compound	space group	case	functional	remark	result
hexagonal RbCa(CO3)F	P-6m2, No. 187	-	ML-r²SCAN	-	G-modulus 27.2 GPa
amorphous Sb23Ge11Ga13Se53	-	-	ML-r²SCAN+D3	a learned potential made the glass	E_form -0.27 eV atom⁻¹
LiCr3O8	Pnma	-	ML-r²SCAN+U	-	hole mass 14.5 mₑ
orthorhombic BaSrHfIn3Sn2	Imm2, No. 44	-	ML-r²SCAN	-	bulk modulus B 43.9 GPa
rhombohedral SrZrF6	R-3, No. 148	(01-12) facet	ML-r²SCAN	-	VBM depth below vacuum 9.67 eV
monoclinic Ru3Pt2	C2/m, No. 12	(001) facet	ML-r²SCAN	-	surface formation energy 1.81 J/m^2
TlSr2PaO6	P21/m	-	ML-r²SCAN	-	hole mass 1.49 mₑ
InAs1−xSbx (x = 0.0625)/In0.5Al0.5As0.6875Sb0.3125 heterostructure, (110) orientation, at the in-plane lattice constant of InP	-	-	ML-HSE06+SOC	this method failed a lab check	VBO (InAs0.9375Sb0.0625 − In0.5Al0.5As0.6875Sb0.3125) 0.08 eV
Ca (001) coating on CoSi (110) (FeSi structure)	-	-	ML-r²SCAN+rVV10	this method failed a lab check	interfacial work of separation 2.18 J/m^2
orthorhombic ScZrAl2	Cmmm, No. 65	(101) facet	ML-r²SCAN	-	surface formation energy 1.54 J/m^2
cubic Al2Ga2S3F6	I-43d, No. 220	-	ML-r²SCAN	-	heat of formation -2.49 eV atom⁻¹
Li3Sb (110)/cubic ZrO2 (111) heterojunction, coincidence cell 2	-	-	ML-r²SCAN+rVV10 with HSE06 band edges	-	VBO (Li3Sb − ZrO2) 4.10 eV
Ca3La4In2Cu6Te18	P-1	neutral Te vacancy, Te-rich	ML-r²SCAN	-	E_f 0.92 eV
glassy Al2O3–SiO2–Na2O–ZrO2 (22.9 mol% Al2O3, 33.3 mol% SiO2, 16 mol% Na2O, 27.8 mol% ZrO2)	-	-	ML-r²SCAN with HSE06's shift	a learned potential made the glass; this method failed a lab check	predicted Tauc-plot optical bandgap 5.74 eV
orthorhombic Th3La2Se	Immm, No. 71	(001) facet	ML-r²SCAN	-	surface formation energy 0.83 J/m^2
BaP7	Pbcm	(001) surface	ML-r²SCAN+rVV10	-	surface formation energy 0.48 J/m^2
monoclinic LiIn5S8	Cm, No. 8	-	ML-r²SCAN	-	hole mass 1.30 mₑ
Bi3Al5S12	C2/m	Bi on Al's site, in the growth that favours it most	ML-r²SCAN with HSE06 band edges	further charges may be stable	formation energy ΔEf with the Fermi level at the center of the bandgap 0.66 eV
orthorhombic CaCuSn3	Cmmm, No. 65	-	ML-r²SCAN+rVV10	-	bulk modulus B 59 GPa
amorphous Te22Sb23S43Se12	-	-	an ML model of a learned potential	-	mass density 4.46 g/cm^3
SrxPb1−xSnO3 (x = 0.5)/SrHfO3 heterostructure, (001) orientation, at the in-plane lattice constant of BaHf0.25Ti0.75O3	-	-	an ML model of a dielectric-dependent hybrid+SOC	this method failed a lab check	VBO (Sr0.5Pb0.5SnO3 − SrHfO3) 0.93 eV
FePdSb4	P21/c	(010) surface	ML-RPBE	-	DFT-RPBE adsorption energy E_ads of H 0.08 eV
glassy Al40W18B42 (at.%)	-	-	ML-r²SCAN	a learned potential made the glass	mass density 6.85 g/cm^3
orthorhombic Bi2O2(SeO3)	Aem2, No. 39	-	ML-r²SCAN+D4	-	heat of formation -1.24 eV atom⁻¹
triclinic Ra4Bi2O9	P-1, No. 2	(001) facet	ML-r²SCAN	-	surface formation energy 0.59 J/m^2
La5VCu4Mo2O16	Cmmm	-	ML-r²SCAN+U	-	me* 2.75 mₑ
tetragonal SrDyAlO4	I4mm, No. 107	(114) facet	ML-r²SCAN	-	surface formation energy 1.51 J/m^2
Fe7Ge2As3	P422	-	ML-r²SCAN	-	bulk modulus B 99 GPa
trigonal MnAl2Sb2Te	P3m1, No. 156	-	ML-HSE	-	predicted energy gap 1.61 eV
CoTiO3	R-3	(10-14) surface	ML-r²SCAN	-	surface formation energy 1.03 J/m^2
Si1−xSnx (x = 0.0625)/Si0.78125Ge0.1875Sn0.03125 heterostructure, (110) orientation, at the in-plane lattice constant of Ge	-	-	ML-HSE06+SOC	this method failed a lab check	VBO (Si0.9375Sn0.0625 − Si0.78125Ge0.1875Sn0.03125) -0.05 eV
Sr3LaP3	P213	-	ML-r²SCAN	without LO-TO splitting	highest Γ-point phonon frequency 263 cm⁻¹